Rough figures, taken from calculations and perturbed at random.

In approximate HSE06, the E_CBM - E(1−/2−) associated with the Nb–P complex (NbMo–PS) in 2H-MoS₂ is 0.7 eV.
Method: approximate HSE06; property: E_CBM - E(5+/4+); structure: the C–Ta complex (CO–TaHf) in monoclinic HfO₂ (#14) (remark: the host may rearrange around C_O–Ta_Hf(+5); C_O–Ta_Hf(+5) may not be converged); value: about 3.3 eV.
In the case of the Al–Fe complex (AlGa–FeGa) in monoclinic Ga₂O₃, the E_CBM - E(0/1−) from approximate HSE06 is about -0.06 eV.
If you need the donor ionization energy (1+/0) for the C–Cr complex (C_Si–Crᵢ) in diamond cubic Si (#227), approximate HSE06 gives about 0.2 eV.
Density functional theory with approximate HSE06 puts the donor ionization energy (1+/0) for the Sc–F complex (Sc_Si–Fᵢ) in 4H-SiC (#186) at about 2.38 eV.
With approximate HSE06, the E_CBM - E(1−/2−) for the Al–N complex (AlGe–NO) in alpha-quartz GeO₂ is 0.46 eV.
For the La–Sc complex (LaZr–ScHf) in monoclinic ordered Hf₀.₅Zr₀.₅O₂ (#7, ordered alloy), the E_CBM - E(0/2−) at the approximate HSE06 level of theory is 4.58 eV.
For a system consisting of the S–vacancy complex (SN–VB) in c-BN, the approximate HSE06 E_CBM - E(1−/2−) is 2.36 eV.
Next is O on N's site next to a vacancy of B in BN (F-43m), where approximate HSE06 puts the donor ionization energy (1+/0) at 5.08 eV.
The approximate HSE06 donor ionization energy (1+/0) for the As–C complex (AsGa–CAs) in zinc-blende GaAs (#216) is about 0.3 eV.
